Estimates from a network trained on simulations for real and hypothetical materials

ML-r²SCAN gives CuIrLaGe₂ in I4̄m2, #119 a B/G of 2.8.
ML-r2SCAN+rVV10 gives TaAu₃Te₄ in P4̄3m, #215 a B/G of 1.9.